Estimates for ideal, clean interfaces

* orthorhombic RuB₂ (001) covered by tetragonal Ta₅Si₃ (110): ML-predicted r²SCAN+rVV10 ideal work of separation (W_sep) 5.2 J/m²
* Cmcm YSi(010) on Fm-3m ThN(100): ML-predicted r²SCAN+rVV10 ideal work of separation (W_sep) 1.94 J/m²